At the ML-DFT-HSE06 level, the (111) facet of K2InCl5·H2O (Pnma) (from the bulk band edges) shows an ionization potential of 7.65 eV. At the ML-DFT-HSE06 level, the (10-2) facet of Li6La2O7 (P-1) (from the bulk band edges) shows an ionization potential of 5.07 eV. At the ML-DFT-r2SCAN level, the (11-1) facet of TlY(CO3)2 (C2/c) (from the bulk band edges) shows an ionization potential of 6.97 eV. At the ML-DFT-HSE06 level, the (11-20) facet of KLiBiTe7F6 (R3) (from the bulk band edges) shows an ionization potential of 5.68 eV. According to ML-r2SCAN+rVV10, the (10-10) facet of NiAl2Se4 (P-3m1) (from the bulk band edges) has an ionization potential of 5.28 eV. At the ML-DFT-HSE06 level, the (010) facet of ScGaGeO5 (Pbam) (from the bulk band edges) shows an ionization potential of 9.07 eV. At the ML-DFT-HSE06 level, the (001) surface of TlPb2Cl5 (I4/mcm) (from the bulk band edges) shows an ionization potential of 6.71 eV. At the ML-DFT-HSE06 level, the (102) facet of AgAuSc2O4 (Pbcm) (from the bulk band edges) shows an ionization potential of 5.71 eV. At the ML-DFT-r2SCAN level, the (110) facet of MgGeN2 (I-42d) (from the bulk band edges) shows an ionization potential of 5.86 eV. According to ML-DFT-r2SCAN, the (12-32) facet of MgSiO3 (R-3) (from the bulk band edges) has an ionization potential of 7.83 eV. At the ML-DFT-HSE06 level, the (010) facet of BaTa2O6 (Pbam) (from the bulk band edges) shows an ionization potential of 6.61 eV. At the ML-DFT-r2SCAN level, the (100) facet of Ag2GeF6 (P4_2/mnm) (from the bulk band edges) shows an ionization potential of 7.47 eV. According to ML-DFT-HSE06, the (24-1) surface of Ca4CdHg2Se2S5 (Cm) (from the bulk band edges) has an ionization potential of 5.74 eV. According to ML-DFT-r2SCAN, the (10-10) facet of CsBi3Ge2As6O24 (P-3) (from the bulk band edges) has an ionization potential of 7.92 eV. At the ML-DFT-HSE06 level, the (051) surface of RbCuBr3 (C2221) (from the bulk band edges) shows an ionization potential of 7.01 eV. At the ML-DFT-HSE06 level, the (110) facet of Cu2Zr3O8 (C2/m) (from the bulk band edges) shows an ionization potential of 7.57 eV. According to ML-DFT-HSE06, the (011) surface of LiSr2PuO6 (P21/c) (from the bulk band edges) has an ionization potential of 5.89 eV. According to ML-r2SCAN+U, the (31-2) facet of GeAl4B2O10 (P2_1/c) (from the bulk band edges) has an ionization potential of 6.97 eV. At the ML-DFT-r2SCAN level, the (201) facet of Y2ZrO5 (Pnma) (from the bulk band edges) shows an ionization potential of 6.34 eV. At the ML-DFT-HSE06 level, the (02-21) surface of Li8RuO6 (R-3) (from the bulk band edges) shows an ionization potential of 3.89 eV. According to ML-DFT-r2SCAN, the (010) facet of La2CrN4 (Pnma) (from the bulk band edges) has an ionization potential of 4.21 eV. At the ML-DFT-HSE06 level, the (30-1) facet of ordered Mg0.5Zn0.5Te0.25Se0.75 (C2) (from the bulk band edges) shows an ionization potential of 6.35 eV. According to ML-r2SCAN+U, the (100) facet of CuZnFe4O8 (F-43m) (from the bulk band edges) has an ionization potential of 5.66 eV. At the ML-r2SCAN+rVV10 level, the (100) facet of HfS2O8 (C2/m) (from the bulk band edges) shows an ionization potential of 9.27 eV.